Estimates, from a fitted model

# ML-estimated energy gap [eV]; ML-estimated compression modulus [GPa]; ML-estimated heat conductivity [W/(cm K)]; ML-estimated melting point [kelvin]
CuGeNa<sub>2</sub>O<sub>4</sub>: 2.88 68 0.0379 1321
Br<sub>3</sub>GaH<sub>15</sub>Mn<sub>3</sub>N<sub>7</sub>: 3.57 27.2 0.0181 689
BaGeRb<sub>2</sub>S<sub>4</sub> [I-42m, #121]: 3.73 25.2 0.0098 1276
Na<sub>2</sub>PtC<sub>3.5</sub>S<sub>0.5</sub>N<sub>4</sub>: 3.73 19.3 0.0208 619
Mn<sub>2</sub>As<sub>0.05</sub>P<sub>0.95</sub>ClO<sub>4</sub>: 5.09 82 0.0227 1457
InSe<sub>1.11</sub>CuS<sub>0.89</sub> [I-42d, #122]: 1.16 61 0.0414 1243
O<sub>10</sub>ScSr<sub>4</sub>TaTc: 2.17 137 0.0180 2094
BrC<sub>2</sub>O: 2.63 9.0 0.0341 477